ML estimates for possibly hypothetical materials (not calculations).

Formula & Theory & Remark & Energy of formation ΔE$_f$ [eV/atom] \\
\hline
Si$_{0.63}$N$_{0.17}$H$_{0.2}$ glass (density 2.346 g/cm³) & ML-r²SCAN+rVV10 & a learned potential made the glass & -0.13 \\
amorphous Fe30Sr70 & ML-DFT (r2SCAN) & a learned potential made the glass & 0.18 \\
Al$_2$O$_3$-SiO$_2$-Bi$_2$O$_3$ glass (molar ratio 37.8:51.9:10.4) & ML-r²SCAN+rVV10 & a learned potential made the glass & -2.86 \\
Nb$_2$O$_5$-Ga$_2$O$_3$ glass (molar ratio 82:18) & ML-r²SCAN+rVV10 & a learned potential made the glass & -2.72 \\
amorphous Ni47Hf33Al20 oxide & ML-r²SCAN+rVV10 & a learned potential made the glass & -2.87 \\
amorphous Si66Y28Mg6 oxynitride with 29% N & ML-r²SCAN+rVV10 & a learned potential made the glass & -2.64 \\
Fe$_{31}$B$_{31}$Ni$_{28}$Si$_{10}$ glass & ML-DFT (r2SCAN) & a learned potential made the glass & -0.11 \\
amorphous Ge24S26Te24Se26 & ML-r²SCAN+rVV10 & a learned potential made the glass & -0.14 \\
HfO$_2$-SrO-Al$_2$O$_3$ glass (molar ratio 87.8:10.2:2) & ML-r²SCAN+rVV10 & a learned potential made the glass & -3.70 \\
amorphous Co50Fe31Hf19 & ML-DFT (r2SCAN) & a learned potential made the glass & -0.04 \\
amorphous As58Ga37Ti5 oxide & ML-r²SCAN+rVV10 & a learned potential made the glass & -1.81 \\
glassy Fe$_{52}$Sr$_{27}$Pt$_{21}$ & ML-DFT (r2SCAN) & a learned potential made the glass & -0.11 \\
Se$_{64}$As$_{22}$Si$_{14}$ glass & ML-r²SCAN+rVV10 & a learned potential made the glass & -0.19 \\
amorphous Ta48Hf25La18Si9 oxide & ML-r²SCAN+rVV10 & a learned potential made the glass & -3.34 \\
amorphous Sb12S59Se29 & ML-r²SCAN+rVV10 & a learned potential made the glass & 0.05 \\
Si$_{0.54}$B$_{0.46}$O$_{1.1}$N$_{0.45}$ glass & ML-r²SCAN+rVV10 & a learned potential made the glass & -2.18 \\